bilayer ZrTe3 was studied in ML-r2SCAN+rVV10 (remark: this method failed a lab check), where its work of separation equals 0.376 J/m². bilayer NbSe2F2 was studied in ML-r2SCAN+rVV10 (remark: this method failed a lab check), where its work of separation equals 0.274 J/m². Within ML-r2SCAN+rVV10, the NbOBr2 bilayer (remark: this method failed a lab check) is found to have a work of separation of 0.226 J/m². the CrBr3 bilayer was studied in ML-r2SCAN+rVV10 (remark: this method failed a lab check), where its work of separation equals 0.202 J/m². Within ML-r2SCAN+rVV10, the LuSBr bilayer (remark: this method failed a lab check) is found to have a work of separation of 0.220 J/m². Within ML-r2SCAN+rVV10, bilayer SnSb2Te4 (remark: this method failed a lab check) is found to have a work of separation of 0.326 J/m². bilayer YBr3 was studied in ML-r2SCAN+rVV10 (remark: this method failed a lab check), where its work of separation equals 0.160 J/m². Within ML-r2SCAN+rVV10, the TaRuS4 bilayer (remark: this method failed a lab check) is found to have a work of separation of 0.364 J/m². Within ML-r2SCAN+rVV10, the NiCNSCl(H2O) bilayer (remark: this method failed a lab check) is found to have a work of separation of 0.360 J/m². Within ML-r2SCAN+rVV10, the Ti2SbTe2 bilayer (remark: this method failed a lab check) is found to have a work of separation of 0.382 J/m². Within ML-r2SCAN+rVV10, the AgIO3 bilayer (remark: this method failed a lab check) is found to have a work of separation of 0.739 J/m².